Surrogate-model predictions for materials that may not exist

Formula, Space group, Theory, Compression modulus [GPa]
ZnSc4N3, "P63/mmc, hexagonal", ML-r2SCAN meta-GGA, 138
KBa7Sc4Nb4O24, P-43m, ML-DFT (PBEsol), 158
Zr4MgRh2Pd, "P4mm, tetragonal", ML-r2SCAN meta-GGA, 128
ScAlGeTe, "P-3m1, trigonal", ML-r2SCAN+rVV10, 40
Sc6Sn2TiO, "Fm-3m, cubic", ML-r2SCAN meta-GGA, 89
TlBi2Te, P4/mmm, ML-r2SCAN+rVV10, 47
Rh5Zn4Al, "P4/mmm, tetragonal", ML-r2SCAN meta-GGA, 201
MoSiO5, "P4/n, tetragonal", ML-r2SCAN+rVV10, 52